Values estimated by a neural network for possibly hypothetical materials

Formula  Space group  Case  Method  Remark  Result
Sr2Au6MgGe  Immm  -  ML-r²SCAN  -  ε2^inter(3 eV) 6.4
Ba2ScAlO5  P21/c  300 K  ML-r²SCAN  -  lattice thermal conductivity κL 2.4 W/(m K)
Ta3Zr2Mo  Cmmm  -  ML-r²SCAN  -  universal elastic anisotropy (AU) 0.19
Y2PtS  R-3m  -  ML-r²SCAN  -  reflectance at a wavelength of 450 nm 26 %
BaCa5Te6  C2/m  Fe_Ca defect, defect formation energy minimized over growth conditions  ML-r2SCAN+rVV10 with HSE06 band edges  further charges may be stable  defect formation energy at the valence band maximum (q = +2) 1.2 eV
YAu2Ga  P63/mmc  -  ML-r²SCAN  -  volume-normalised absorption cross-section of a small spherical particle in water over 400–700 nm 20 μm²/μm³
NpZr3N6  Pmma  -  ML-r2SCAN shifted to the HSE06 gap  -  direct absorption coefficient at 589 nm 2 per μm
Fr2RbMoBr6  Fm-3m  -  ML-HSE  -  predicted min. direct gap 3.6 eV
MnNi6Cu  Cmcm  -  ML-r²SCAN  -  mean sound velocity vm 3.6 km s⁻¹
Rb2NbBr6  P-3m1  -  ML-r²SCAN  -  phonon band center 94 1/cm
YHf2F11  Ibam  -  ML-r²SCAN  -  vibrational free energy at 600 K -90 meV atom⁻¹
Li2ZrBr6  R-3  -  ML-r2SCAN+rVV10 shifted to the HSE06 gap  -  predicted E_onset − Eg 0.13 eV
CuIr3Pd2  Immm  -  ML-r²SCAN  -  imaginary part of the relative permittivity at 633 nm 29
Al2IrMo  R3m  -  ML-r2SCAN+rVV10  -  energy width ΔE of the hyperbolic window 0.00 eV
La4Hf6Al2Pd7Pt  R-3m  -  ML-r²SCAN  -  bare conduction-electron plasma energy Ep 2.4 eV
R-3c GaF3(01-12)/P21/c La2SiO5(100)  -  -  ML-r2SCAN+rVV10 with HSE06 band edges  -  conduction band offset of GaF3 with respect to La2SiO5 -3.1 eV